formula	space group	system	theory	formation energy E_f [eV]
BaCu8Mg2V6O26	Pm	neutral vanadium vacancy, V-rich growth conditions	ML-DFT (r2SCAN)	11.20
CaY2HfSe6	Cmcm	neutral Se vacancy, Se-rich growth conditions	ML-DFT (r2SCAN)	4.15
V6Cu3PdO13	P4_122	neutral O vacancy, O-rich growth conditions	ML-DFT (r2SCAN)	3.79
La3Tc4Si4	Immm	neutral Tc vacancy, Tc-rich growth conditions	ML-DFT (r2SCAN)	0.99
SrGa2Si6O16	P1	neutral O vacancy, O-rich growth conditions	ML-DFT (r2SCAN)	4.54
Ti4GeGa7	P-1	neutral Ga vacancy, Ga-rich	ML-DFT (r2SCAN)	1.17
RbScS2	R-3m	neutral S vacancy, S-rich growth conditions	ML-r2SCAN+rVV10	4.82
P2Se2S	R-3m	neutral P vacancy, P-rich growth conditions	ML-r2SCAN+rVV10	0.58
CaRhP	Pnma	neutral Ca vacancy, Ca-rich growth conditions	ML-DFT (r2SCAN)	2.91
CaWSbO6	C2/c	neutral O vacancy, O-rich growth conditions	ML-r2SCAN+U	3.15
MnIr4	I4/m	neutral Ir vacancy, Ir-rich growth conditions	ML-DFT (r2SCAN)	2.03
Ag3CrS4	Pmn2_1	neutral S vacancy, S-rich growth conditions	ML-DFT (r2SCAN)	1.08
Ta3Fe	Immm	neutral Ta vacancy, Ta-rich growth conditions	ML-DFT (r2SCAN)	2.93
La10Si3O18	P2_1/c	neutral O vacancy, O-rich growth conditions	ML-DFT (r2SCAN)	6.21
Hf5ZrN6	P6_3/mmc	neutral Hf vacancy, Hf-rich growth conditions	ML-DFT (r2SCAN)	2.11
K2Zr(NH2)6	R-3c	neutral Zr vacancy, Zr-rich growth conditions	ML-DFT (r2SCAN)	10.79